| Crystal | Space group | Method | Mean linear thermal expansion at 300 K by r2SCAN [10⁻⁶/K] |
|---|---|---|---|
| Ca2InIrN | P4/mmm, tetragonal | ML-r2SCAN, quasi-harmonic to first order | 12 |